Surrogate-model predictions

{"formula": "HfO2", "sg": "Pca21", "case": "Mo substituting for Hf as a nearest neighbour of substitutional Ni on the Hf site", "xc": "ML-estimated HSE06", "pair binding energy at total charge +2 [eV]": 0.29}